Machine-learning estimates, not calculations

Task: estimate the ML-estimated r2SCAN+rVV10 result for Zr5Al3C(10-11) [P6_3/mcm]/RbHoSe2(10-14) [R-3m] (remark: this method failed a lab check: work of separation).
Answer: separation work 1.3 J/m^2

Q: What does ML-estimated r2SCAN+rVV10 give for NiSi2(111) [Fm-3m]/TaP(103) [I4_1md]?
A: The separation work is 1.86 J/m^2.

Task: estimate the ML-estimated r2SCAN+rVV10 result for AgMg(110) bonded to N-terminated Ti3AlN(001) (remark: this method has passed no lab check, and failed one on pairs that react).
Answer: ideal work of separation (W_sep) 1.92 J/m^2

Task: estimate the ML-estimated r2SCAN+rVV10 result for I4/mcm W2B(001) on P-4m2 AlInP2(112) [zincblende (110)] (remark: this method failed a lab check: work of separation).
Answer: separation work 3.42 J/m^2

Q: What does ML-estimated r2SCAN+rVV10 give for SiTe2(01-11) [P-3m1]/BaSiN2(010) [Cmce] (remark: this method failed a lab check: work of separation)?
A: The separation work is 0.52 J/m^2.

Task: estimate the ML-estimated r2SCAN+rVV10 result for P63/mmc Ti2InN(0001) on P6/mmm YCu5(10-10).
Answer: separation work 3.6 J/m^2

Q: What does ML-estimated r2SCAN+rVV10 give for HfSiS(001) [P4/nmm]/FeNi3(111) [Pm-3m]?
A: The separation work is 1.96 J/m^2.

Task: estimate the ML-estimated r2SCAN+rVV10 result for Pt(001) bonded to CaWO4(112) (remark: this method failed a lab check: a work of adhesion's change between two substrates).
Answer: ideal work of separation (W_sep) 0.82 J/m^2